amorphous Ge23P45S17Te15 by ML-r2SCAN+rVV10 (remark: a learned potential made the glass) → formation energy per atom (E_form) 0.03 eV/atom
K4CdO3 (No. 2) by ML-r2SCAN+rVV10 → formation energy -1.28 eV/atom
BaCaSn6 (No. 187) by ML-r²SCAN → bulk modulus B0 37.0 GPa
Ba2SrAl2N4(100) surface (No. 34), from the bulk band edges by ML-r²SCAN → ionization energy 2.05 eV
amorphous Ga23S22Si55 by ML-r2SCAN+D3 (remark: a learned potential made the glass) → formation energy per atom (ΔEf) -0.38 eV/atom
rhombohedral MoS2(0001) deposited on β-K2SO4(100) by ML-r2SCAN+rVV10 with HSE06 band edges → valence band offset (MoS2 relative to K2SO4) 0.81 eV
P63/mmc Ta2AlC(0001) on P-4m2 CdZnTe2(100) [zincblende (110)] by ML-r2SCAN+rVV10 with HSE06 band edges (remark: this method failed a lab check) → Schottky barrier height for electrons 0.16 eV
amorphous Te0.96La0.04OxNy (N/(N+O) = 0.39) by ML-r2SCAN with HSE06's shift (remark: a learned potential made the glass; this method failed a lab check) → predicted Eg (Tauc) 2.66 eV